Within ML-r2SCAN and r2SCAN+rVV10, TlS (space group R-3m) is found to have an εs of 22.0.
Within ML-r2SCAN meta-GGA, Cs₂Se₂O₇ (space group C2/c) is found to have an εs of 5.96.